Surrogate-model predictions

[ML-r²SCAN+rVV10] Ni(001) on top of TaB(111) (remark: this method has passed no lab check, and failed one on pairs that react): ideal work of separation (W_sep) = 4.7 J m⁻²